Read every value below as a machine-learned estimate of what the stated method would give, not as a calculation or measurement. Some random noise has been added.

Evaluating the pair binding energy for neutral pair from neutral constituents (energy cost of separating the pair) for Mg on Ge's site next to Se on Ge's site in zinc-blende SiGe (F-43m, an ordered alloy) with surrogate HSE06 gives 1.8 eV.
For a complex of vanadium on the Ge site and a Na interstitial in zinc-blende Si0.5Ge0.5 (an ordered alloy), the binding energy (positive if they attract) (between neutral defects) at the surrogate HSE06 level of theory is 0.6 eV.
Checked the surrogate HSE06 full dissociation energy (cost of separating the cluster into a vacancy and individual dopants, all neutral) for a dopant-vacancy complex of composition S3CV in diamond-cubic Ge and got about 6.5 eV.
Property: E_bind (neutral pair from neutral constituents, energy cost of separating the pair); system: Zr_Ge–Cuᵢ in α-germanium; surrogate HSE06 value: 2.45 eV.
The short answer is that the surrogate HSE06 binding energy for neutral defects (positive if bound) for Ca on Ge's site next to Si on Ge's site in diamond-cubic Ge (Fd-3m) is -0.1 eV.
The short answer is that the surrogate HSE06 complex binding energy for neutral pair from neutral constituents (positive means attraction) for B on Si's site next to Ca on Si's site in diamond cubic Si (Fd-3m) is about 1.09 eV.
The surrogate HSE06 functional places the neutral-interstitial binding energy for Si containing one sulfur atom in an interstitial position attached to the dopant-decorated vacancy P4V at about 1.4 eV.
Note on a pair made of a substitutional Ta impurity and interstitial vanadium in Ge: binding energy (positive if they attract) (between neutral defects) with surrogate HSE06 is 1.8 eV.
Property: binding energy (positive if they attract) (between neutral defects); system: the bismuth–manganese complex (Bi(Si)–Mn(Si)) in Si-I; surrogate HSE06 value: about 1.41 eV.
In surrogate HSE06, the sequential binding energy (energy with which the preformed neutral cluster holds one further neutral interstitial) associated with the Co_i defect held at a vacancy whose nearest neighbours include four P in diamond cubic Si is about 2.8 eV.
Result for interstitial molybdenum trapped by the vacancy-centred In4V cluster in diamond-cubic Ge (Fd-3m), surrogate HSE06 level, sequential binding energy (energy with which the preformed neutral cluster holds one further neutral interstitial): about 1.7 eV.
As for a pair made of substitutional Ge and substitutional S (GeSi–SSi) in diamond cubic Si, the binding energy (positive if they attract) (between neutral defects) with surrogate HSE06 comes out at 0.4 eV.
With exchange and correlation described by surrogate HSE06, the complex binding energy (neutral defects, positive if bound) for a complex of a Pt substitutional on Ge and a Se substitutional on Ge in zinc blende Si₀.₅Ge₀.₅ (F-43m, atomically ordered alloy) is 1.1 eV.
[surrogate HSE06] The pairing energy for neutral pair from neutral constituents (isolated defects minus complex) for a Ga_Ge-Ga_Ge pair in diamond-cubic germanium (Fd-3m) is 0.37 eV.
